Estimated by a model fitted to DFT

Compound & Functional & Remark & Work per unit area to separate the interface into two free surfaces [J/m²] \\
\hline
HoS(100) on Ru$_{5}$Si$_{3}$(110) & ML-r²SCAN+rVV10 & - & 2.65 \\
Hf$_{3}$Te$_{2}$(001) on CdP$_{2}$(100) & ML-r²SCAN+rVV10 & this method failed a lab check: work of separation & 0.43 \\
PdGe(111) on Re(10$\bar{1}$1) & ML-r²SCAN+rVV10 & - & 3.89 \\
WB$_{2}$(0001) on PbBr$_{2}$(001) & ML-r²SCAN+rVV10 & this method failed a lab check: work of separation & 1.61 \\
CuBSe$_{2}$(103) on CaF$_{2}$(110) & ML-r²SCAN+rVV10 & - & 0.4 \\
Pm-3m TmIn3(111) on P6/mmm TaB2(10-12) & ML-r²SCAN+rVV10 & - & 2.76 \\
SrTl(110) on FeAs$_{2}$(001) & ML-r²SCAN+rVV10 & this method failed a lab check: work of separation & 1.78 \\
ZrS(001) on PrPt$_{2}$(110) & ML-r²SCAN+rVV10 & - & 1.46 \\